# Machine-learning estimates (not first-principles results)

Nb3Ba on amorphous SiO2 was studied in ML-r2SCAN (remark: a learned potential made the glass), where its work of separation W_sep without relaxation equals 2.15 J/m². a film of Os3Ti on HfO2, interfacial oxygen 4.5 nm⁻² was studied in ML-r2SCAN (remark: a learned potential made the glass), where its work of separation W_sep without relaxation equals 3.32 J/m². Within ML-r2SCAN, a film of Mg on Al2O3, interfacial oxygen 4.5 nm⁻² (remark: a learned potential made the glass) is found to have a work of separation W_sep without relaxation of 2.73 J/m². a film of GaIr on Al2O3 was studied in ML-r2SCAN (remark: a learned potential made the glass), where its work of separation W_sep without relaxation equals 1.07 J/m².